Estimates for ideal, clean interfaces

With ML-predicted r2SCAN+rVV10, we obtain for the R3m MoS2 (0001)/Fm-3m Li2S (110) interface a work per unit area to separate the interface into two free surfaces of 0.25 J/m2.
Calculations on the Fddd InOF (101)/F-43m NbFeSb (110) interface with ML-predicted r2SCAN+rVV10 yield a work per unit area to separate the interface into two free surfaces of 1.83 J/m2.
Calculations on P63/mmc MoTe2(0001) on P-3m1 Mg3Nb6O11(10-10) with ML-predicted r2SCAN+rVV10 yield a work per unit area to separate the interface into two free surfaces of 0.56 J/m2.
With ML-predicted r2SCAN+rVV10, we obtain for the P6_3/mmc Be (0001)/Pnma FeB (210) interface a work per unit area to separate the interface into two free surfaces of 3.62 J/m2.
Calculations on Fm-3m KCl(100) on Fm-3m KBr(100) with ML-predicted r2SCAN+rVV10 yield a work per unit area to separate the interface into two free surfaces of 0.4 J/m2.
Calculations on the Pnma CaZrO3 (100)/Fm-3m Rb2S (110) interface with ML-predicted r2SCAN+rVV10 yield a work per unit area to separate the interface into two free surfaces of 0.89 J/m2.
With ML-predicted r2SCAN+rVV10, we obtain for the P-3m1 BaMg2Sb2 (10-11)/R-3m BaSiF6 (11-20) interface a work per unit area to separate the interface into two free surfaces of 0.37 J/m2.
With ML-predicted r2SCAN+rVV10, we obtain for the I4/mmm Pa (101)/R-3m LaCuO2 (01-12) interface (remark: this method failed a lab check: work of separation) a work per unit area to separate the interface into two free surfaces of 3.12 J/m2.
With ML-predicted r2SCAN+rVV10, we obtain for the Fm-3m Pd (110)/Fm-3m Pt (100) interface a work per unit area to separate the interface into two free surfaces of 4.01 J/m2.
Calculations on the P6_3/mmc Pt2Si3 (0001)/P2_1/c BaO2H2 (001) interface with ML-predicted r2SCAN+rVV10 (remark: this method failed a lab check: work of separation) yield a work per unit area to separate the interface into two free surfaces of 1.19 J/m2.
With ML-predicted r2SCAN+rVV10, we obtain for the F-43m ZnTe (100)/I4/mmm Ba2ZrO4 (001) interface a work per unit area to separate the interface into two free surfaces of 0.97 J/m2.
With ML-predicted r2SCAN+rVV10, we obtain for the P-6m2 MoP (10-11)/Pmmn TaNi3 (001) interface a work per unit area to separate the interface into two free surfaces of 4.67 J/m2.
Calculations on the Pnnm NiSb2 (010)/R-3m NaTmS2 (0001) interface with ML-predicted r2SCAN+rVV10 (remark: this method failed a lab check: work of separation) yield a work per unit area to separate the interface into two free surfaces of 0.38 J/m2.
Calculations on the P6_3mc BeO (11-20)/Pnma GeS (100) interface with ML-predicted r2SCAN+rVV10 yield a work per unit area to separate the interface into two free surfaces of 0.34 J/m2.
With ML-predicted r2SCAN+rVV10, we obtain for the Pnma SrHfO3 (001)/F-43m TiPtGe (110) interface a work per unit area to separate the interface into two free surfaces of 2.64 J/m2.
With ML-predicted r2SCAN+rVV10, we obtain for the Fd-3m Fe3O4 (110)/F-43m AlAs (110) interface (remark: this method failed a lab check: work of separation) a work per unit area to separate the interface into two free surfaces of 1.52 J/m2.
Calculations on FeSi-structured RhSi (110) with a Pt (001) overlayer with ML-predicted r2SCAN+rVV10 (remark: this method has passed no lab check, and failed one on pairs that react) yield a reversible work per unit area to separate the interface into two free surfaces of 4.09 J/m2.
With ML-predicted r2SCAN+rVV10, we obtain for the Fm-3m Pb (111)/R-3m CuAlO2 (01-12) interface (remark: this method failed a lab check: work of separation) a work per unit area to separate the interface into two free surfaces of 0.62 J/m2.
Calculations on the C2/m TaSb2 (10-1)/Fm-3m Pt (100) interface with ML-predicted r2SCAN+rVV10 yield a work per unit area to separate the interface into two free surfaces of 2.92 J/m2.
Calculations on the Fm-3m TaN (100)/I4/mmm Sr2ZnN2 (001) interface with ML-predicted r2SCAN+rVV10 (remark: this method failed a lab check: work of separation) yield a work per unit area to separate the interface into two free surfaces of 1 J/m2.
Calculations on Pb(111) on WB(112) (α-MoB structure) with ML-predicted r2SCAN+rVV10 (remark: this method has passed no lab check, and failed one on pairs that react) yield a reversible work per unit area to separate the interface into two free surfaces of 1.55 J/m2.
With ML-predicted r2SCAN+rVV10, we obtain for P41212 MgAs4(101) on P63mc GaN(11-20) a work per unit area to separate the interface into two free surfaces of 1.08 J/m2.
With ML-predicted r2SCAN+rVV10, we obtain for R-3m CdCl2(0001) on Fm-3m Cs2TeBr6(111) a work per unit area to separate the interface into two free surfaces of 0.2 J/m2.
With ML-predicted r2SCAN+rVV10, we obtain for the P-3m1 SrMg2Sb2 (10-11)/P4_2/mnm SnO2 (101) interface a work per unit area to separate the interface into two free surfaces of 1.42 J/m2.